Learned estimates of DFT results for materials that may not exist (not calculations):

triclinic C₃P₄Pb₄ (space group P1̄) was studied in ML-r²SCAN + spin-orbit coupling, where its CB spin-splitting coefficient α equals 0.0000 eV Å.
Within ML-r²SCAN + spin-orbit coupling, Mg2HgS3 (space group Pmmn) is found to have a CB spin-splitting coefficient α of 0.0000 eV Å.
SrLaAuTe3 (space group P21/m) was studied in ML-r²SCAN + spin-orbit coupling, where its CB spin-splitting coefficient α equals 0.0000 eV Å.
rhombohedral FO₄Tm₃ (space group R3̄m) was studied in ML-r²SCAN + spin-orbit coupling, where its CB spin-splitting coefficient α equals 0.0000 eV Å.
Sc3NSe3 (space group P2) was studied in ML-r²SCAN + spin-orbit coupling, where its CB spin-splitting coefficient α equals 0.0740 eV Å.
triclinic C₁₆H₁₁N₃ (space group P1̄) was studied in ML-r²SCAN + spin-orbit coupling, where its CB spin-splitting coefficient α equals 0.0000 eV Å.
Within ML-r²SCAN + spin-orbit coupling, orthorhombic Au₂Se₄Sr (space group Cccm) is found to have a CB spin-splitting coefficient α of 0.0000 eV Å.
rhombohedral Br₈CaSn₃ (space group R3̄m) was studied in ML-r²SCAN + spin-orbit coupling, where its CB spin-splitting coefficient α equals 0.0000 eV Å.
orthorhombic GaLiP₂Rb₂ (space group Ibam) was studied in ML-r²SCAN + spin-orbit coupling, where its CB spin-splitting coefficient α equals 0.0000 eV Å.
monoclinic Ba₉Bi₁₀Ca₆O₄₅Sr₅ (space group P2₁/m) was studied in ML-r²SCAN + spin-orbit coupling, where its CB spin-splitting coefficient α equals 0.0000 eV Å.
triclinic As₈O₁₈V (space group P1) was studied in ML-r²SCAN + spin-orbit coupling, where its CB spin-splitting coefficient α equals 0.0758 eV Å.
tetragonal BrO₃Sr₂Tl (space group P4/nmm) was studied in ML-r²SCAN + spin-orbit coupling, where its CB spin-splitting coefficient α equals 0.0000 eV Å.
Within ML-r²SCAN + spin-orbit coupling, monoclinic C₁₂H₂₄S₄ (space group P2₁) is found to have a CB spin-splitting coefficient α of 0.0710 eV Å.
Within ML-r²SCAN + spin-orbit coupling, monoclinic Cl₆CsTa (space group C2/c) is found to have a CB spin-splitting coefficient α of 0.0000 eV Å.
orthorhombic O₄UZn (space group Cmmm) was studied in ML-r²SCAN + spin-orbit coupling, where its CB spin-splitting coefficient α equals 0.0000 eV Å.
orthorhombic Hf₂Mg₃N₆Ti (space group Pmc2₁) was studied in ML-r²SCAN + spin-orbit coupling, where its CB spin-splitting coefficient α equals 0.0905 eV Å.